Estimated by a model fitted to DFT

Pnnm RuAs2(101) on Fm-3m PbSe(100) was studied in ML-predicted r²SCAN+rVV10, where its work of separation equals 1.13 J/m².
Within ML-predicted r²SCAN+rVV10, Pm-3m ZrRh3(110) on Pa-3 MgTe2(110) (remark: this method failed a lab check: work of separation) is found to have a work of separation of 2.94 J/m².
the V2B3(010)/tantalum nitride (10-11) [P-6m2] interface was studied in ML-predicted r²SCAN+rVV10, where its work of separation equals 4.5 J/m².
I41/a HfGeO4(001) on Fm-3m NaH(100) was studied in ML-predicted r²SCAN+rVV10, where its work of separation equals 0.67 J/m².
Within ML-predicted r²SCAN+rVV10, the dimolybdenum boride (001)/zinc-blende boron nitride (100) interface (remark: this method failed a lab check: work of separation) is found to have a work of separation of 4.47 J/m².
Cmcm ScGe(001) on P63/mmc Os(0001) was studied in ML-predicted r²SCAN+rVV10, where its work of separation equals 3.39 J/m².
the Cr3C(011)/trinickel boride (011) interface was studied in ML-predicted r²SCAN+rVV10, where its work of separation equals 6.31 J/m².
Within ML-predicted r²SCAN+rVV10, the tungsten disilicide (110)/gold(111) interface is found to have a work of separation of 2.54 J/m².